Estimates for ideal, clean interfaces

Q: What does ML-r²SCAN+rVV10 give for a ruthenium aluminide (110)/Nb-ended Nb₂AlC(0001) stack (remark: this method has passed no lab check, and failed one on pairs that react)?
A: The work of separation is 5.15 J m-2.

Task: estimate the ML-r²SCAN+rVV10 result for the Cu₂HgGeS₄(001) (I4̄2m)/copper tantalum selenide (100) (P4̄3m) interface.
Answer: work of separation 0.71 J m-2

Q: What does ML-r²SCAN+rVV10 give for Pm-3n Cr3Si(100) on Im-3m Li(100)?
A: The work of separation is 2.13 J m-2.

Q: What does ML-r²SCAN+rVV10 give for the Bi₄O₇(100) (P1̄)/praseodymium(III) oxide (0001) (P3̄m1) interface?
A: The work of separation is 1.73 J m-2.

Q: What does ML-r²SCAN+rVV10 give for P63/mmc Ta2AlC(0001) on P6/mmm YCu5(10-10)?
A: The work of separation is 3.85 J m-2.

Task: estimate the ML-r²SCAN+rVV10 result for I4/mmm Ca4P2O(001) on I-42m Cu2CdSnTe4(001).
Answer: work of separation 0.9 J m-2

Q: What does ML-r²SCAN+rVV10 give for the LiZn(100) (Fd3̄m)/dicobalt boride (110) (I4/mcm) interface?
A: The work of separation is 3.19 J m-2.

Q: What does ML-r²SCAN+rVV10 give for the calcium(111) (Fm3̄m)/Zr₅Te₆(101̄0) (P3̄m1) interface?
A: The work of separation is 1.47 J m-2.

Task: estimate the ML-r²SCAN+rVV10 result for an AgMg(110)/strontium molybdate (112) stack (remark: this method failed a lab check: a work of adhesion's change between two substrates).
Answer: work of separation 0.74 J m-2

Q: What does ML-r²SCAN+rVV10 give for the tin diselenide (0001) (P3̄m1)/AgScO₂(0001) (R3̄m) interface?
A: The work of separation is 0.93 J m-2.

Task: estimate the ML-r²SCAN+rVV10 result for the strontium selenide (100) (Fm3̄m)/cesium chloride (110) (Pm3̄m) interface.
Answer: work of separation 0.28 J m-2

Q: What does ML-r²SCAN+rVV10 give for the copper gallium telluride (110) (I4̄2d)/lead zirconate (100) (Pbam) interface?
A: The work of separation is 0.62 J m-2.

Q: What does ML-r²SCAN+rVV10 give for the magnesium(101̄1) (P6₃/mmc)/tin(100) (I4₁/amd) interface?
A: The work of separation is 1.34 J m-2.

Task: estimate the ML-r²SCAN+rVV10 result for the HoRh(111) (Pm3̄m)/beryllium oxide (0001)A (P6₃mc) interface (remark: this method failed a lab check: work of separation).
Answer: work of separation 2.06 J m-2

Task: estimate the ML-r²SCAN+rVV10 result for the LiPd(101̄1) (P6̄m2)/ScRh₃(100) (Pm3̄m) interface.
Answer: work of separation 3.16 J m-2

Task: estimate the ML-r²SCAN+rVV10 result for the yttrium sesquicarbide (100) (I4̄3d)/magnesium sulfide (100) (Fm3̄m) interface (remark: this method failed a lab check: work of separation).
Answer: work of separation 0.99 J m-2

Task: estimate the ML-r²SCAN+rVV10 result for the scandium oxide (110) (Ia3̄)/barium carbonate (001) (Pnma) interface.
Answer: work of separation 0.8 J m-2

Task: estimate the ML-r²SCAN+rVV10 result for a copper(001)/zirconium nitride (110) stack (remark: this method has passed no lab check, and failed one on pairs that react).
Answer: work of separation 2.8 J m-2

Q: What does ML-r²SCAN+rVV10 give for the thallium(101̄1) (P6₃/mmc)/magnesium iodide (0001) (P3̄m1) interface (remark: this method failed a lab check: work of separation)?
A: The work of separation is 0.26 J m-2.

Q: What does ML-r²SCAN+rVV10 give for the iridium(100) (Fm3̄m)/aluminum arsenide (110) (F4̄3m) interface (remark: this method failed a lab check: work of separation)?
A: The work of separation is 4 J m-2.

Task: estimate the ML-r²SCAN+rVV10 result for a silver(111)/platinum silicide (111) stack (remark: this method has passed no lab check, and failed one on pairs that react).
Answer: work of separation 2.1 J m-2

Q: What does ML-r²SCAN+rVV10 give for the titanium diboride (0001) (P6/mmm)/cesium dichloroiodide (011̄2) (R3̄m) interface (remark: this method failed a lab check: work of separation)?
A: The work of separation is 3.12 J m-2.

Task: estimate the ML-r²SCAN+rVV10 result for the dititanium oxide (0001) (P3̄m1)/hafnium oxide (210) (Pca2₁) interface (remark: this method failed a lab check: work of separation).
Answer: work of separation 2.63 J m-2

Task: estimate the ML-r²SCAN+rVV10 result for the titanium hydride (112) (I4/mmm)/silver aluminum telluride (110) (I4̄2d) interface (remark: this method failed a lab check: work of separation).
Answer: work of separation 1.02 J m-2